Approximate values from a learned model (not simulated directly)

Ca8CoNi3AgAu3 (space group Cmmm) by ML-r2SCAN+rVV10 => bulk modulus 51 GPa